formula	space group	system	theory	remark	(0/1-) level relative to the valence band maximum [eV]
CsCuZnTe2	I-4m2	Zn vacancy	ML-HSE06	further charges may be stable	0.2
Ba1 N8 O1 Si6	Imm2	Al_Si	ML-HSE06	further charges may be stable	0.7
Al1 Mg1 P2 Rb1	P21/c	Sr_Mg	ML-r2SCAN+rVV10 with HSE06 band edges	further charges may be stable	2.6
Ba5 O9 Pt2	P321	Rb_Ba	ML-r2SCAN with HSE06 band edges	further charges may be stable	0.8
Be1 Cu2 Se4 Si1	Pmn21	W_Se	ML-r2SCAN with HSE06 band edges	further charges may be stable	0.9
Bi6TeO12	R-3	N on O's site	ML-HSE06	further charges may be stable	1.2
potassium heptafluoroprotactinate(V)	C2/c	Na_K	ML-r2SCAN with HSE06 band edges	further charges may be stable	6.1
P4 Sr3 Te2	P21/c	C_P	ML-HSE06	further charges may be stable	0.6
Al1 O9 V3	C2/c	Si_V	ML-r2SCAN with HSE06 band edges	further charges may be stable	1.6
CdAlAsS	R3m	Be on Al's site	ML-HSE06	further charges may be stable	0.1
Ca3 Ga6 O25 S1 Si6 Sn1	P-1	Co_Ga	ML-r2SCAN with HSE06 band edges	further charges may be stable	2.4
Cl1 Lu1 Mo1 O4	C2/m	O_Cl	ML-r2SCAN with HSE06 band edges	further charges may be stable	2.0
Bi1 Cs1 Li2	Pmmn	K_Cs	ML-HSE06	further charges may be stable	1.2
N3 V1 Zn2	Cmc21	Si_V	ML-r2SCAN with HSE06 band edges	further charges may be stable	0.3
chalcopyrite BeGeAs2	-	Te_As	ML-HSE06	further charges may be stable	1.4
La3CuSiS7	P63	As on S's site	ML-DD-RSH-CAM	further charges may be stable	1.4
Br1 H1 O5 Sn3	P-421c	V_Br	ML-HSE06	further charges may be stable	2.6
Ge1 Hf1 O4	P3121	N_O	ML-r2SCAN with HSE06 band edges	further charges may be stable	3.2
hexagonal perovskite Ba5Ta4O15	-	Cl_O	ML-r2SCAN with HSE06 band edges	further charges may be stable	4.5
Hf3 O12 Y4	P-1	B_Hf	ML-r2SCAN with HSE06 band edges	further charges may be stable	1.6
ordered Cd0.8Zn0.2S	R3m	S_Zn	ML-r2SCAN+rVV10 with HSE06 band edges	further charges may be stable	1.8
ordered In0.25Al0.75P	P-43m	V_P	ML-r2SCAN with HSE06 band edges	further charges may be stable	1.7
Bi6 O12 Se1	R-3	Ru_O	ML-r2SCAN with HSE06 band edges	further charges may be stable	2.1
Ag1 Bi1 Te2	C2/m	Te_i	ML-r2SCAN with HSE06 band edges	further charges may be stable	0.5
Ca2 O4 Ti1	Pnma	Al_Ti	ML-r2SCAN with HSE06 band edges	further charges may be stable	1.9
Al1 Fe1 La2 O6	R32	V_Al	ML-HSE06	further charges may be stable	1.0
YSeS	Immm	S on Y's site	ML-DD-RSH-CAM	further charges may be stable	0.8
Al7 B1 N8	Cm	N_Al	ML-HSE06	further charges may be stable	2.9
Ca3MoN4	Pmn21	interstitial N	ML-DD-RSH-CAM	further charges may be stable	2.8
H1 In1 O4 Se1	P-1	N_O	ML-r2SCAN with HSE06 band edges	further charges may be stable	2.3
Cu2CdGeSeS3	Cm	N on S's site	ML-HSE06	further charges may be stable	0.3
Mg1 O6 Pt1 Sr3	R-3c	Li_Mg	ML-HSE06	further charges may be stable	0.7